# Neural-network predictions for possibly hypothetical materials

- Co3GaBa2 (21-31) surface (P6/mmm, no. 191): ML-DFT-r2SCAN work function Φ 2.44 eV
- GaP (Fm-3m), (111) surface: ML-DFT-r2SCAN work function Φ 5.09 eV
- TiW4Mg3 (110) surface (I4/mcm, no. 140): ML-DFT-r2SCAN work function Φ 3.81 eV
- NiSb2Pt10 (100) surface (P2/m, no. 10): ML-DFT-r2SCAN work function Φ 5.03 eV